| formula | method | remark | result |
|---|---|---|---|
| In0.4375Ga0.5625As0.9375Sb0.0625/In0.375Al0.625As on In0.3125Ga0.6875As(110) | ML-HSE06 + SOC | this method failed a lab check | conduction band lineup (In0.375Al0.625As measured from In0.4375Ga0.5625As0.9375Sb0.0625) 0.65 eV |
| junction between Ge and Al0.6875Ga0.3125As0.5625P0.4375 (substrate: AlAs0.875P0.125(001)) | ML-HSE06 + SOC | this method failed a lab check | conduction band lineup (Al0.6875Ga0.3125As0.5625P0.4375 measured from Ge) -0.05 eV |
| junction between InxGa1−xP (x = 0.8125) and InAs1−xPx (x = 0.5625) (substrate: InP(001)) | ML-HSE06 + SOC | this method failed a lab check | conduction band lineup (InAs0.4375P0.5625 measured from In0.8125Ga0.1875P) -0.24 eV |
| junction between GaAs1−xSbx (x = 0.75) and InxGa1−xP (x = 0.5625) (substrate: GaP0.3125Sb0.6875(001)) | ML-HSE06 + SOC | this method failed a lab check | conduction band lineup (In0.5625Ga0.4375P measured from GaAs0.25Sb0.75) -0.15 eV |
| junction between Si0.125Ge0.75Sn0.125 and ZnSe (substrate: ZnSe(001)) | ML-HSE06 + SOC | this method failed a lab check | conduction band lineup (ZnSe measured from Si0.125Ge0.75Sn0.125) 0.11 eV |
| junction between Al1−xGex (x = 0.71875) and Si1−xGex (x = 0.21875) (substrate: Si0.8125Ge0.1875(001)) | ML-HSE06 + SOC | this method failed a lab check | conduction band lineup (Si0.78125Ge0.21875 measured from Al0.28125Ge0.71875) -0.27 eV |
| In0.25Al0.3125Ga0.4375N/Mg0.1875Cd0.0625Zn0.75O on ZnO(0001) | ML-HSE06 + SOC | this method failed a lab check | conduction band lineup (Mg0.1875Cd0.0625Zn0.75O measured from In0.25Al0.3125Ga0.4375N) 0.00 eV |
| junction between MgTe and Hg0.375Cd0.625S0.25Te0.75 (substrate: CdTe(001)) | ML-HSE06 + SOC | this method failed a lab check | conduction band lineup (Hg0.375Cd0.625S0.25Te0.75 measured from MgTe) -1.58 eV |
| junction between InxGa1−xN (x = 0.125) and AlxGa1−xN (x = 0.5625) (substrate: GaN(10−10)) | ML-HSE06 + SOC | this method failed a lab check | conduction band lineup (Al0.5625Ga0.4375N measured from In0.125Ga0.875N) 0.88 eV |
| junction between In0.1875Al0.6875Ga0.125As0.5Sb0.5 and InxAl1−xAs (x = 0.5625) (substrate: InP(001)) | ML-HSE06 + SOC | this method failed a lab check | conduction band lineup (In0.5625Al0.4375As measured from In0.1875Al0.6875Ga0.125As0.5Sb0.5) -0.60 eV |
| junction between MgS1−xSex (x = 0.6875) and In0.3125Al0.4375Ga0.25Sb (substrate: In0.75Al0.25As(001)) | ML-HSE06 + SOC | this method failed a lab check | conduction band lineup (In0.3125Al0.4375Ga0.25Sb measured from MgS0.3125Se0.6875) 0.01 eV |
| junction between GaAs1−xPx (x = 0.125) and GaAs (substrate: GaP0.9375Sb0.0625(110)) | ML-HSE06 + SOC | this method failed a lab check | conduction band lineup (GaAs measured from GaAs0.875P0.125) -0.06 eV |
| junction between InxGa1−xAs (x = 0.5625) and MgS0.3125Se0.4375Te0.25 (substrate: GaSb(110)) | ML-HSE06 + SOC | this method failed a lab check | conduction band lineup (MgS0.3125Se0.4375Te0.25 measured from In0.5625Ga0.4375As) 1.33 eV |
| junction between Si1−xGex (x = 0.65625) and GaAs1−xPx (x = 0.375) (substrate: GaAs(001)) | ML-HSE06 + SOC | this method failed a lab check | conduction band lineup (GaAs0.625P0.375 measured from Si0.34375Ge0.65625) 0.28 eV |
| junction between InxGa1−xAs (x = 0.8125) and GaAs1−xSbx (x = 0.125) (substrate: Si(001)) | ML-HSE06 + SOC | this method failed a lab check | conduction band lineup (GaAs0.875Sb0.125 measured from In0.8125Ga0.1875As) 0.53 eV |
| junction between InxAl1−xAs (x = 0.875) and In0.25Al0.75As0.1875Sb0.8125 (substrate: GaAs(001)) | ML-HSE06 + SOC | this method failed a lab check | conduction band lineup (In0.25Al0.75As0.1875Sb0.8125 measured from In0.875Al0.125As) 0.47 eV |
| In0.25Ga0.75As/GaAs0.25P0.75 on GaAs(001) | ML-HSE06 + SOC | this method failed a lab check | conduction band lineup (GaAs0.25P0.75 measured from In0.25Ga0.75As) 0.38 eV |
| GaAs0.125P0.875/In0.0625Al0.1875Ga0.75As0.75Sb0.25 on GaAs(001) | ML-HSE06 + SOC | this method failed a lab check | conduction band lineup (In0.0625Al0.1875Ga0.75As0.75Sb0.25 measured from GaAs0.125P0.875) 0.08 eV |
| In0.125Al0.1875Ga0.6875As/In0.3125Al0.5625Ga0.125As0.3125P0.6875 on InP(110) | ML-HSE06 + SOC | this method failed a lab check | conduction band lineup (In0.3125Al0.5625Ga0.125As0.3125P0.6875 measured from In0.125Al0.1875Ga0.6875As) 0.44 eV |
| GaAs/In0.1875Al0.8125As0.75Sb0.25 on GaAs(001) | ML-HSE06 + SOC | this method failed a lab check | conduction band lineup (In0.1875Al0.8125As0.75Sb0.25 measured from GaAs) 0.07 eV |
| junction between InxGa1−xAs (x = 0.5625) and Al0.875Ga0.125As0.8125P0.1875 (substrate: GaAs(001)) | ML-HSE06 + SOC | this method failed a lab check | conduction band lineup (Al0.875Ga0.125As0.8125P0.1875 measured from In0.5625Ga0.4375As) 0.50 eV |
| junction between In0.625Ga0.375As0.875Sb0.125 and InAs1−xPx (x = 0.625) (substrate: InP(001)) | ML-HSE06 + SOC | this method failed a lab check | conduction band lineup (InAs0.375P0.625 measured from In0.625Ga0.375As0.875Sb0.125) 0.18 eV |
| junction between GaAs1−xSbx (x = 0.4375) and Zn0.5625Cd0.3125Mg0.125S0.3125Se0.4375Te0.25 (substrate: InP(001)) | ML-HSE06 + SOC | this method failed a lab check | conduction band lineup (Zn0.5625Cd0.3125Mg0.125S0.3125Se0.4375Te0.25 measured from GaAs0.5625Sb0.4375) 0.04 eV |
| junction between AlAs1−xPx (x = 0.0625) and Si1−xGex (x = 0.96875) (substrate: Ge(001)) | ML-HSE06 + SOC | this method failed a lab check | conduction band lineup (Si0.03125Ge0.96875 measured from AlAs0.9375P0.0625) 0.06 eV |
| junction between InxGa1−xP (x = 0.125) and AlAs1−xPx (x = 0.75) (substrate: GaAs0.5625P0.4375(001)) | ML-HSE06 + SOC | this method failed a lab check | conduction band lineup (AlAs0.25P0.75 measured from In0.125Ga0.875P) -0.45 eV |
| junction between HgxCd1−xTe (x = 0.6875) and ZnTe (substrate: CdTe(001)) | ML-HSE06 + SOC | this method failed a lab check | conduction band lineup (ZnTe measured from Hg0.6875Cd0.3125Te) 1.17 eV |
| junction between In0.1875Al0.8125As0.4375Sb0.5625 and AlAs1−xSbx (x = 0.5625) (substrate: InP(001)) | ML-HSE06 + SOC | this method failed a lab check | conduction band lineup (AlAs0.4375Sb0.5625 measured from In0.1875Al0.8125As0.4375Sb0.5625) -0.06 eV |
| junction between In0.1875Al0.8125As0.25Sb0.75 and AlxGa1−xSb (x = 0.5) (substrate: GaSb(001)) | ML-HSE06 + SOC | this method failed a lab check | conduction band lineup (Al0.5Ga0.5Sb measured from In0.1875Al0.8125As0.25Sb0.75) -0.01 eV |
| Al0.5Ga0.5As/ZnSe on GaAs(110) | ML-HSE06 + SOC | this method failed a lab check | conduction band lineup (ZnSe measured from Al0.5Ga0.5As) -0.38 eV |
| junction between InAs and Al0.0625Ga0.9375P0.625Sb0.375 (substrate: InP(001)) | ML-HSE06 + SOC | this method failed a lab check | conduction band lineup (Al0.0625Ga0.9375P0.625Sb0.375 measured from InAs) 0.81 eV |
| junction between Si1−xGex (x = 0.6875) and InxAl1−xP (x = 0.75) (substrate: Ge(110)) | ML-HSE06 + SOC | this method failed a lab check | conduction band lineup (In0.75Al0.25P measured from Si0.3125Ge0.6875) 0.23 eV |
| junction between AlxGa1−xSb (x = 0.3125) and In0.25Al0.75As0.1875Sb0.8125 (substrate: InAs(110)) | ML-HSE06 + SOC | this method failed a lab check | conduction band lineup (In0.25Al0.75As0.1875Sb0.8125 measured from Al0.3125Ga0.6875Sb) 0.13 eV |